Surrogate-model predictions for real and hypothetical materials.

a β-Ga2O3/β-Al1.25In0.5Ga0.25O3 heterostructure, strained to β-Al0.75In0.5Ga0.75O3 (010) was studied in an ML model of a dielectric-dependent hybrid + spin-orbit coupling (remark: this method failed a lab check), where its electron barrier from β-Ga2O3 into β-Al1.25In0.5Ga0.25O3 equals 0.46 eV.
Within an ML model of a dielectric-dependent hybrid + spin-orbit coupling, a SrZr0.25Ti0.75O3/Sr0.5Pb0.5TiO3 heterostructure, strained to SrTiO3 (001) (remark: this method failed a lab check) is found to have an electron barrier from SrZr0.25Ti0.75O3 into Sr0.5Pb0.5TiO3 of -0.07 eV.
Within an ML model of a dielectric-dependent hybrid + spin-orbit coupling, a β-(Al0.625Ga0.375)2O3/β-(Al0.25Ga0.75)2O3 heterostructure, strained to β-Al1.5In0.5O3 (010) (remark: this method failed a lab check) is found to have an electron barrier from β-Al1.25Ga0.75O3 into β-Al0.5Ga1.5O3 of -0.82 eV.
Within an ML model of a dielectric-dependent hybrid + spin-orbit coupling, Ba0.5Sr0.5Zr0.25Sn0.75O3/Ba0.5Sr0.5HfO3 on SrTiO3(001) (remark: this method failed a lab check) is found to have an electron barrier from Ba0.5Sr0.5Zr0.25Sn0.75O3 into Ba0.5Sr0.5HfO3 of 0.73 eV.
PbTiO3/Ba0.5Pb0.5TiO3 on La0.5Bi0.5AlO3(001) was studied in an ML model of a dielectric-dependent hybrid + spin-orbit coupling (remark: this method failed a lab check), where its electron barrier from PbTiO3 into Ba0.5Pb0.5TiO3 equals -0.06 eV.
Within an ML model of a dielectric-dependent hybrid + spin-orbit coupling, a PbHfO3/Sr0.5Pb0.5HfO3 heterostructure, strained to PrScO3 (001) (remark: this method failed a lab check) is found to have an electron barrier from PbHfO3 into Sr0.5Pb0.5HfO3 of 0.72 eV.
Within an ML model of a dielectric-dependent hybrid + spin-orbit coupling, an AgNbO3/LaScO3 heterostructure, strained to K0.5Ag0.5SbO3 (001) (remark: this method failed a lab check) is found to have an electron barrier from AgNbO3 into LaScO3 of 3.20 eV.
SrHf0.25Ge0.75O3/KTaO3 on BaZrO3(001) was studied in an ML model of a dielectric-dependent hybrid + spin-orbit coupling (remark: this method failed a lab check), where its electron barrier from SrHf0.25Ge0.75O3 into KTaO3 equals -0.22 eV.
CaZr0.75Sn0.25O3/PbTiO3 on SrZrO3(001) was studied in an ML model of a dielectric-dependent hybrid + spin-orbit coupling (remark: this method failed a lab check), where its electron barrier from CaZr0.75Sn0.25O3 into PbTiO3 equals -2.32 eV.
YLuO3/AgTaO3 on BaSn0.5Ti0.5O3(001) was studied in an ML model of a dielectric-dependent hybrid + spin-orbit coupling (remark: this method failed a lab check), where its electron barrier from YLuO3 into AgTaO3 equals -2.90 eV.
a β-AlIn0.5Ga0.5O3/β-Al1.25In0.25Ga0.5O3 heterostructure, strained to β-Al0.25Ga1.75O3 (001) was studied in an ML model of a dielectric-dependent hybrid + spin-orbit coupling (remark: this method failed a lab check), where its electron barrier from β-AlIn0.5Ga0.5O3 into β-Al1.25In0.25Ga0.5O3 equals 0.56 eV.
a KTa0.75Sb0.25O3/NaSbO3 heterostructure, strained to SrSnO3 (001) was studied in an ML model of a dielectric-dependent hybrid + spin-orbit coupling (remark: this method failed a lab check), where its electron barrier from KTa0.75Sb0.25O3 into NaSbO3 equals -1.48 eV.